At the ML-r2SCAN meta-GGA level, Hf6RuIn2 (P-62m, No. 189) shows a Drude plasma energy (maximum over directions) of 4.8 eV.
According to ML-HSE06 hybrid DFT, SnMnS (P21/c) has an estimated E_g (with SOC) of 0.1 eV.
At the ML-r2SCAN+rVV10 level, Bi3YO6 (R-3, No. 148) shows an E_ZPE of 46 meV atom⁻¹.
At the ML-r2SCAN meta-GGA level, Ru5AuAl6 (Immm, No. 71) shows a net magnetization of 0.02 T.
According to ML-r2SCAN meta-GGA, LaGa(AsO4)2 (P-3, No. 147) has an E_CB2 − E_CB1 of 0.9 eV.
At the ML-r2SCAN meta-GGA level, InY2Au2 (P4/mbm, No. 127) shows a product of resistivity and electron mean free path along the most favourable axis of 9 ×10⁻¹⁶ Ω m².
According to ML-r2SCAN meta-GGA, Mg5Ga5Al2 (C2/m, No. 12) has an interband imaginary permittivity ε″ at 1.25 eV of 49.
According to ML-r2SCAN meta-GGA, YZnGa2Al (P4mm, No. 99) has an interband imaginary permittivity ε″ at 3 eV of 21.
At the ML-r2SCAN0 level, Mg2ZnO3 (P-3m1, No. 164) shows an estimated E_g^dir of 6.5 eV.
At the ML-r2SCAN+U level, AcNiPuO6 (P312) (at 300 K) shows a percentage contribution of tunneling to thermal conductivity of 5.
At the ML-r2SCAN + spin-orbit coupling level, BaSr2Si3S9 (P-1, No. 2) shows a valence-band spin splitting Δ_v of 0.0 meV.
According to ML-r2SCAN meta-GGA, Ce2Y5Sc2BiN7 (Pmmm) has a B/G ratio of 1.5.